A fitted model's guesses for known or invented materials (not simulated directly)

Task: estimate the ML-DFT (r2SCAN) result for Al₂CuPt₉ in P4/mmm.
Answer: predicted E_gap 0.0 eV

Task: estimate the ML-DFT (r2SCAN) result for Al₄NiLi₂ in Cmcm.
Answer: predicted E_gap 0.0 eV